C14Ni3Rb2Te4 [#175]; ML-HSE06; predicted band gap 0.00 eV
interface of Zn0.1875Cd0.8125Se with In0.4375Al0.5625As0.5P0.5 (substrate: InP(110)); ML-HSE06 + spin-orbit coupling (remark: this method failed a lab check); electron barrier from the first layer into the second 0.69 eV
CdIn4P4Se [R3m], temperature: 300; ML-r²SCAN+rVV10; mean lattice thermal conductivity with one isotope of each element at 300 K by the Boltzmann equation in r2SCAN 14.4 W/(m K)
Al2CoAg [P4/mmm]; ML-r²SCAN; plasma frequency 5.56 eV
CaO6Sn2Zn [#105]; ML-r²SCANh (remark: without LO-TO splitting); top optical phonon 728 cm-1
As2Cu2Y [#164]; ML-r²SCAN; predicted band gap 0.00 eV
interface of β-Al0.25Ga1.75O3 with β-Al0.75In0.5Ga0.75O3 (substrate: β-Al0.5Ga1.5O3(001)); an ML model of a dielectric-dependent hybrid + spin-orbit coupling (remark: this method failed a lab check); hole barrier from the first layer into the second -0.18 eV
(116) F2Sr2Te surface [#139]; ML-r²SCAN+rVV10; ionization energy 3.71 eV
Co2P2O7·2H2O [P21/c], (211) surface; ML-r²SCAN+U; surface energy 0.57 J/m2
Nb3Te4(10-10) [P63/m] on top of NdS2(100) [P21/c]; ML-r²SCAN+rVV10 (remark: this method failed a lab check); work of separation 0.88 J/m²
P63/mmc Er(0001) on Fm-3m CaTe(100); ML-r²SCAN+rVV10 with HSE06 band edges (remark: this method failed a lab check; 4f levels left out); electron barrier 0.10 eV
sodium sulfite [#147], at 300 K; ML-r²SCAN; isotopically pure lattice thermal conductivity 1.22 W/(m K)
YAg(110) [Pm-3m] on top of K(100) [Im-3m]; ML-r²SCAN+rVV10 (remark: this method failed a lab check); work of separation 0.69 J/m²
film of Re(0001) on B-type pentoxide-type Ta2O5(110); ML-r²SCAN+rVV10 (remark: this method failed a lab check); work of separation 1.47 J/m²
Al2BaC2 [#164], Al/Ba site exchange, charge: 0; ML-r²SCAN; energy to exchange two nearby atoms 4.69 eV
silver aluminum sulfide [#122], Ag-on-Al antisite defect, in the growth that favours it most; ML-r²SCAN with HSE06 band edges (remark: further charges may be stable); formation energy with Fermi level in mid gap 0.88 eV
Ga3N4Y [#156], temperature: 300; ML-r²SCAN; mean lattice thermal conductivity with one isotope of each element at 300 K by the Boltzmann equation in r2SCAN 34 W/(m K)
(107) Fe4Pt3 surface [#139]; ML-r²SCAN; surface energy 1.98 J/m2
ScRh/AlAs(001); ML-r²SCAN with HSE06 band edges (remark: this method failed a lab check); electron barrier 0.73 eV
Cs2LiPO4 [F-43m]; ML-HSE06; static permittivity 8.2
Cu2HgSe4Sn [#31], migration of the Cu vacancy, path: the easiest; ML-r²SCAN+rVV10 on a learned potential's paths; migration barrier 0.92 eV
barium imide [#107]; ML-r²SCAN; hole mass 0.93 m_e
Ge4As3PAu4 [C2/m]; ML-r²SCAN+rVV10; predicted band gap 0.00 eV
LiC(011) [Immm] on top of Cu(100) [Fm-3m]; ML-r²SCAN+rVV10 (remark: this method failed a lab check); work of separation 1.30 J/m²